Machine-learning estimates, not calculations

Within ML-HSE06, a Se substitutional on O paired with an interstitial N atom (Se_O–N_i) in monoclinic hafnia (remark: shallow levels aren't counted) is found to have a trap level E_t − E_v (5+/6+) of 0.6 eV.